Surrogate-model predictions

| Crystal | System | Method | Remark | Transition level above valence band (+2/+1) [eV] |
|---|---|---|---|---|
| α-quartz SiO2 | nearest-neighbor pair of interstitial H and interstitial Fe | surrogate HSE06 | shallow levels aren't counted | 2.32 |